Estimated by a model fitted to DFT

{"compound": "diamond cubic Si", "space_group": "Fd-3m", "system": "C on Si's site next to P on Si's site", "method": "ML-estimated HSE", "pair binding energy (neutral pair from neutral constituents, energy released on pairing) [eV]": -0.09}
{"compound": "4H-carborundum", "system": "palladium dopant on a carbon site adjacent to an iron dopant on a silicon site", "method": "ML-estimated HSE", "pair binding energy (p-type limit, EF = Ev, energy released on pairing) [eV]": 1.58}
{"compound": "monoclinic hafnium(IV) oxide", "space_group": "P21/c", "system": "selenium dopant on an oxygen site adjacent to a fluorine dopant on an oxygen site", "method": "ML-predicted HSE", "pair binding energy (n-type limit, EF = Ec, energy released on pairing) [eV]": 0.86}
{"compound": "cubic boron nitride", "space_group": "F-43m", "system": "oxygen dopant on a nitrogen site adjacent to an aluminum dopant on a boron site", "method": "ML-HSE", "pair binding energy (neutral pair from neutral constituents, energy released on pairing) [eV]": 0.92}
{"compound": "hexagonal gallium mononitride", "system": "manganese at an interstitial site adjacent to a germanium dopant on a gallium site", "method": "ML-predicted HSE", "pair binding energy ((Ge_Ga-Mn_i)• from Ge_Ga• + Mn_i×, energy released on pairing) [eV]": 0.06}
{"compound": "beta-gallium sesquioxide", "space_group": "C2/m", "system": "copper at an interstitial site adjacent to a lutetium dopant on a gallium site", "method": "ML-estimated HSE", "pair binding energy (n-type limit, EF = Ec, energy released on pairing) [eV]": 0.38}
{"compound": "wurtzite aluminium nitride", "system": "lithium dopant on an aluminum site adjacent to a cadmium dopant on an aluminum site", "method": "ML-estimated HSE", "pair binding energy ((Cd_Al-Li_Al)× from Cd_Al× + Li_Al×, energy released on pairing) [eV]": 0.53}
{"compound": "theta-aluminum(III) oxide", "system": "iron at an interstitial site adjacent to a magnesium dopant on an aluminum site", "method": "ML-estimated HSE", "pair binding energy (neutral pair from neutral constituents, energy released on pairing) [eV]": 4.7}